Learned estimates of DFT results for materials that may not exist:

compound	space group	theory	result
HoCr4Bi2O11	P-3	ML-HSE06	electronic permittivity 5.44
LiGaO2	P6_3/mmc	ML-r²SCAN	electronic permittivity 3.51
LiMnCeO3	P-6	ML-r2SCAN+U and HSE06	electronic permittivity 4.40
HgZnSe2	P-4m2	ML-r²SCAN	electronic permittivity 9.2
ordered Cs0.5Rb0.5F	I222	ML-HSE06	electronic permittivity 2.09
C9H9NO3	Pmm2	ML-r²SCAN	electronic permittivity by r2SCAN 2.90
FeGeF7	P2_1/c	ML-r2SCAN+U and PBEsol+U	electronic permittivity 2.61
CsFe(O2)2	I4_1/a	ML-HSE06	electronic permittivity 2.91